Estimated by a model fitted to DFT

| formula | functional | work per unit area to separate the interface into two free surfaces [J/m^2] |
|---|---|---|
| trigonal ZrS2(0001)/cubic BaF2(111) | ML-predicted r²SCAN+rVV10 | 0.3 |